Surrogate-model predictions

Task: estimate the ML-estimated HSE06 result for a Mn substitutional on Hf adjacent to an O vacancy (Mn_Hf–V_O) in monoclinic HfO₂.
Answer: binding energy (positive if they attract) (Fermi level at the host's own trapped hole's level) -0.42 eV

Q: What does ML-predicted HSE06 give for Sb on Si's site next to interstitial Be in diamond cubic Si in Fd-3m?
A: The binding energy (positive if they attract) (Fermi level at the conduction band's bottom) is 0.37 eV.